Rough figures, taken from calculations and perturbed at random

Calculations on C interstitial carrying total charge 0 in GaAs (zinc-blende, unpaired electrons: 2) with approximate r2SCAN (remark: The search reached its limit of time before it had tried every likely hop, so a lower path is likelier than usual; If the spin changes on the way, to 0 unpaired electrons, the barrier in r2SCAN could be as low as 0.86 eV; If the spin changes on the way, to 0 unpaired electrons, the barrier in HSE06 could be as low as 0.87 eV) yield a kinetic barrier to long-range diffusion (in all three dimensions) of 1.21 eV.